C30H32I2Cu2N6O2S2 (space group No. 12) / ML-r²SCAN+rVV10 / mh*: 12.3 m₀
K2LaYS4 (space group No. 10) / ML-r²SCAN+rVV10 / mh*: 1.19 m₀
ZnP2 (zinc diphosphide) (space group No. 15) / ML-r2SCAN / mh*: 0.44 m₀
C5H9NO2 (space group No. 19) / ML-r²SCAN+rVV10 / mh*: 8.8 m₀